| Compound | Symmetry | System | Method | Remark | Result |
|---|---|---|---|---|---|
| BaLaPTe | R3m | - | ML-r2SCAN+rVV10 | - | K0 49.0 GPa |
| Rh(001)/YAlO₃(001) | - | - | ML-r2SCAN+rVV10 with HSE06 band edges | - | electron injection barrier 3.89 eV |
| PtPd on a-SiO₂ | - | - | ML-r²SCAN | a learned potential made the glass | W_sep (unrelaxed) 0.39 J m⁻² |
| PtPd₃K₁₂Cs₄O₁₆ | P-1 | - | ML-r²SCAN | - | modulus of rigidity 15.7 GPa |
| film of rhombohedral RbLuS₂(0001) on trigonal Pr₂O₃(0001) | - | - | ML-r2SCAN+rVV10 with HSE06 band edges | 4f levels left out | valence band offset Ev(RbLuS₂) − Ev(Pr₂O₃) 4.22 eV |
| a-Al₂Ba₂O₅/GaAs interface | - | - | ML-r2SCAN with hybrid band edges | a learned potential made the glass; this method failed a lab check | electron tunneling barrier 1.91 eV |
| C₁₉H₂₁NS₃ | P1 | - | ML-r2SCAN+rVV10 | - | valence-band hole effective mass 9.1 m₀ |
| ScAs on top of Si(111) | - | - | ML-r2SCAN with HSE06 band edges | this method failed a lab check | electron injection barrier 0.30 eV |
| Ga₂InP₃ | Cc | Fe_In center | ML-HSE | further charges may be stable | (0/-1) CTL above the VBM 0.66 eV |
| PtV₃Zr₂ | R-3m | - | ML-r²SCAN | - | K0 170 GPa |
| Mg4VZnPb15S53 | P-1 | - | ML-HSE | - | estimated E_gap 1.33 eV |
| RbB₄CN₃ | C2/c | (110) face | ML-r²SCAN | - | E_vac − E_VBM 2.96 eV |
| AgTaO3/K0.5Na0.5SbO3 on AgNbO3(001) | - | - | an ML model of a dielectric-dependent hybrid + SOC | this method failed a lab check | conduction band offset Ec(K₀.₅Na₀.₅SbO₃) − Ec(AgTaO₃) -2.09 eV |
| Ni₃Sc | Ibam | - | ML-r²SCAN | - | modulus of rigidity 66 GPa |
| GeTa₃Ru₄ | I4/mmm | (101) face | ML-r²SCAN | - | E_vac − EF 4.53 eV |
| GaAlSe3 | C2/m | As on Se's site | an ML model of the study of a defect (r2SCAN+rVV10, against HSE06's band edges) | further charges may be stable | defect formation energy at mid-gap under the most favorable growth conditions 0.77 eV |